Estimates, from a fitted model

# ML-estimated energy gap [eV]; ML-estimated high-frequency dielectric constant; ML-estimated Young's modulus [GPa]
MnMo2O6 (space group Pbcn, no. 60) = 1.42, 6.0, 127
Br2H4NiO8 = 3.84, 3.10, 47.1
Ba1.85Sr0.15MgP2 = 1.38, 7.6, 58
AsSbSe2Te = 0.60, 31.7, 45.0
Cr2K2O10Ti3 = 2.12, 4.26, 160
BrCsLi3O7Ta = 4.65, 3.00, 62
Ca2LiNb3O10 = 3.77, 4.42, 148
Hf0.99P0.01O2 = 5.81, 4.39, 273